Values estimated by a neural network for known or invented materials:

| Compound | Symmetry | Functional | Bulk modulus B [GPa] |
|---|---|---|---|
| NaAgCdSiSe4 | Pc | ML-r2SCAN+rVV10 | 40 |
| tetragonal CaLa4Zn | P4/mmm | ML-r2SCAN | 26 |
| tetragonal Al12CrFe7Ni3 | I4/mmm | ML-r2SCAN | 133 |
| WMo3Se4S4 | P-6m2 | ML-r2SCAN+rVV10 | 55 |
| monoclinic Cs2KTa2PH6O6 | C2/c | ML-r2SCAN | 20 |
| monoclinic Na2B2S7 | C2/c | ML-r2SCAN | 23 |
| BeGa2Se4 | I-4 | ML-r2SCAN+rVV10 | 53 |
| monoclinic Rb2KAlCl6 | P2 | ML-r2SCAN+rVV10 | 20 |
| Si39BC39Sb | P1 | ML-r2SCAN | 221 |
| tetragonal Sc2ZrSb3 | I4/mmm | ML-r2SCAN+rVV10 | 81 |
| monoclinic BaGeO2(OH)2 | Cc | ML-r2SCAN | 57 |
| YNbO4 | I41/amd | ML-r2SCAN | 137 |
| rhombohedral ScZrN2 | R-3m | ML-r2SCAN+rVV10 | 244 |
| cubic Hf7WC8 | Fm-3m | ML-r2SCAN | 268 |
| monoclinic ZrGeTe3 | C2/m | ML-r2SCAN | 17 |
| rhombohedral Fe53Au | R32 | ML-r2SCAN | 167 |